Rough figures, taken from calculations and perturbed at random

compound  space group  case  method  remark  binding energy (positive if they attract) (Y_Hf(0) + Y_Hf(+1) → Y_Hf–Y_Hf(+1)) [eV]
polar orthorhombic HfO2  Pca21  Y_Hf substitutional defect directly beside the Y_Hf substitutional defect  approximate HSE06  the host may rearrange around Y_Hf–Y_Hf(+1); the host may rearrange around Y_Hf(+1)  0.43